Estimates, from a fitted model

The ML-estimated elastic constant C11 of the Ti-Mn-Nb compound TiMnNb has a value of 147 gigapascals.

What's the ML-estimated second-order elastic constant C11 of NbPd2? It's 294 gigapascals.

The ML-estimated C_11 of the Mg-Cr-Cd compound Mg3Cr2Cd18 is 85 GPa at ambient temperature.